Q: What does ML-r2SCAN meta-GGA give for Ra3Cu2O5 [Immm] (at 300 K)?
A: The isotope-pure lattice thermal conductivity (LTC) is 3.8 W/mK.

Task: estimate the ML-r2SCAN with HSE06's shift result for amorphous Hf52Zr24La12Al12 oxynitride with 26% N (remark: a learned potential made the glass; this method failed a lab check).
Answer: predicted Tauc gap 3.70 eV